Values estimated by a neural network for real and hypothetical materials (not first-principles results)

## monoclinic Sr3Ge2P4 (space group C2/c)
ML-r2SCAN and r2SCAN+rVV10 results
reflectance below the gap: 0.240